cubic MnCu₄Au (space group F4̄3m) by ML-r2SCAN → plasma frequency 5.03 eV
tetragonal ordered Ba₃Sb₀.₅P₁.₅ (space group I4̄2d), P-site vacancy (V(P)), in the growth regime where the defect forms most readily by ML-r²SCAN with HSE06 band edges (remark: further charges may be stable) → formation energy with Fermi level in mid gap 0.19 eV
(201) orthorhombic BaRuO₃ surface (space group Pnma) by ML-RPBE → adsorption energy of OH by RPBE -0.30 eV
rhombohedral Li₃CaCuS₃ (space group R3m), temperature: 300 K by ML-r²SCAN+rVV10 → isotopically pure lattice thermal conductivity 3.4 W/(m K)
AgZn on GaN(0001) by ML-r²SCAN with HSE06 band edges (remark: this method failed a lab check) → electron barrier 0.93 eV
(011) orthorhombic Be₄GeN₄ surface (space group Pmma) by ML-r2SCAN → surface energy 1.73 J/m²
junction between In₀.₄₃₇₅Ga₀.₅₆₂₅As and In₀.₁₂₅Al₀.₈₇₅As on GaAs₀.₅Sb₀.₅(001) by ML-HSE06 with spin–orbit coupling (remark: this method failed a lab check) → hole barrier from the first layer into the second 0.37 eV
tetragonal CaY₂Bi₂ (space group P4/mbm) by ML-r²SCAN+rVV10 → predicted band gap 0.00 eV